Estimates, from a fitted model

# ML-estimated volume per atom [Å³/atom]; ML-estimated temperature of fusion [K]; ML-estimated total thermal conductivity [W/(m K)]; ML-estimated formation enthalpy [eV/atom]
Hg$_3$ZnSe$_2$Br$_4$: 30 710 0.35 -0.65
Sm6TbGe4Cl3O17: 15.1 1900 2.5 -3.1
Rb$_2$Ba$_2$B$_{10}$H$_2$O$_{19}$: 12.3 1000 1.9 -2.6
intermetallic Pr$_2$HgPb: 29 1400 9 -0.68
YbH$_5$C$_2$PO$_3$: 10.9 750 2.6 -1.2
Li$_2$KBS$_3$: 21 830 1.6 -1.2
SmH$_5$S$_2$O$_8$: 10.9 630 1.2 -1.6
triclinic Co$_2$NaP$_3$O$_{10}$ (No. 2): 11.4 1200 2.7 -2.3
intermetallic Ca$_5$Bi$_4$: 32 1500 1.8 -0.9
orthorhombic AgAsH$_6$S$_6$N$_4$O$_2$ (No. 54): 14.8 420 1.2 -0.15
Sr2Cu0.7Cd0.3O2Br2: 20 1300 2.3 -2.3
KLaC$_2$O$_6$: 13.4 1300 1.7 -2.4
Sr2VGaAsO3 (P4/nmm): 15.7 1800 2.8 -2.3
Te4RhSr2: 31 1300 3.4 -1.1
PbZr0.1Ti0.9O3: 13.0 1400 2.0 -2.5
Ni2BN3: 9.0 1400 22 -0.15
barium titanium fluoride (Ba$_3$TiF$_{10}$): 15.7 1100 1.5 -4.0
sodium zirconium vanadium fluoride (NaZrVF$_7$): 13.5 1100 1.5 -3.5
strontium rhenium hydride (SrReH$_9$): 9.7 670 2.2 -0.22
EuTe$_2$N$_2$C$_2$: 23 800 2.2 -0.28
Rb2OsN3H3O5: 14.6 590 1.0 -0.9
GdCo (Pm-3m): 19.9 1300 13 -0.17
YbSb2P2: 24 1100 6.5 -0.56
Rh$_5$Si$_3$O$_{12}$: 10.6 1700 9 -1.8